Machine-learning estimates, not calculations

* fluorite-type PtIn2 (111) on hexagonal SrAgP (0001): ML-predicted r²SCAN+rVV10 (remark: this method failed a lab check: work of separation) work of separation (WoS) 1.23 J m-2